{"formula": "Ba4BiS2", "sg": "Cmcm, orthorhombic", "case": "(100) surface", "xc": "ML-r²SCAN+D4", "vacuum work function [eV]": 2.27}
{"formula": "Sr7La", "sg": "Fm-3m, cubic", "case": "(210) surface", "xc": "ML-r2SCAN", "surface formation energy [J m⁻²]": 0.43}